Machine-learning estimates, not calculations

surrogate HSE06 hybrid DFT predicts that Te on As's site next to interstitial C in zinc-blende GaAs (F-43m) (remark: shallow levels aren't counted) has a (+1/0) charge transition level below the CBM of 0.62 eV.
estimated HSE06 hybrid DFT gives the H$_{i}$-Ti$_{La}$ associate in rhombohedral perovskite lanthanum aluminate (remark: shallow levels aren't counted) a (+1/0) charge transition level below the CBM of 1.41 eV.
surrogate HSE06 hybrid DFT gives the Te$_{O}$-Sb$_{Zn}$ associate in zincite (zinc oxide) (remark: shallow levels aren't counted) a (+3/+2) charge transition level below the CBM of 1 eV.
surrogate HSE06 hybrid DFT gives the Ta$_{Zn}$-Cl$_{S}$ associate in zinc-blende ZnS (remark: shallow levels aren't counted) a (+2/+1) charge transition level below the CBM of 1.18 eV.